# A fitted model's guesses for known or invented materials (not first-principles results)

ML-HSE06 on a learned potential's paths predicts that K vacancy migration in monoclinic K2Cu(NO3)4 (P2_1/c) (ion charge: 1, path: the easiest) has an E_m of 0.6 eV.
ML-DFT-HSE06 gives rhombohedral Sr2ScInAg2Se6S4 (R3) a predicted electronic band gap of 1.8 eV.
ML-DFT-PBEsol gives Pr6Mn3Cd15Cu8Sb4 (Pmma) a shear modulus of 38 GPa.
ML-DFT-r2SCAN predicts that tetragonal Ca2Pd3Bi4 (I4/mmm) has an E_f of -0.6 eV/atom.
ML-r2SCAN+rVV10 gives PbBi3Te2 (P-3m1) a shear modulus of 18 GPa.
ML-DFT-r2SCAN predicts that MoNi3 on CdSe(0001) has an interface energy per unit area of 1.1 J/m^2.
ML-r2SCAN+rVV10 predicts that a-Al2O3-Li2O-SiO2 (17.3 mol% Li2O and 7.7 mol% SiO2, balance Al2O3) (remark: a learned potential made the glass) has a modulus of elasticity in tension of 134 GPa.
ML-r2SCAN+rVV10 predicts that the (100) surface plane of monoclinic Tl3BiTe (P2_1/m) has an E_surf of 0.3 J/m^2.
ML-HSE06 + spin-orbit coupling gives the interface of GaAsSb (87.5% Sb) with In0.625Al0.375P0.5Sb0.5, (001) orientation, at the in-plane lattice constant of In0.75Al0.25As (remark: this method failed a lab check) a valence-band offset (GaAs0.125Sb0.875 minus In0.625Al0.375P0.5Sb0.5) of 0.5 eV.
ML-DFT-r2SCAN gives the (21-32) surface plane of hexagonal Li2FeN (P6/mmm) a WF of 2.6 eV.
ML-r2SCAN0 gives monoclinic Ba2HfZrCdB2O10 (Cm) a static relative permittivity of 15.
ML-r2SCAN+rVV10 gives amorphous La2O3-doped SiO2 (8.7 mol% La2O3) (remark: a learned potential made the glass) a modulus of elasticity in tension of 64 GPa.
ML-DFT-r2SCAN gives a Mo3Tl gate electrode on a-HfO2 (remark: a learned potential made the glass; this method failed a lab check) an EWF of 4.0 eV.
ML-DFT-r2SCAN predicts that a-SiO2-SnO2 (28 mol% SnO2, balance SiO2) (remark: a learned potential made the glass) has a low-frequency dielectric constant of 5.7.
ML-DFT-r2SCAN gives Sc2Rh3Co3 (Pmmm) an E_f of -0.4 eV/atom.
ML-DFT-r2SCAN predicts that the (120) surface plane of orthorhombic SrSi3In3 (Pmmn) has a WF of 3.9 eV.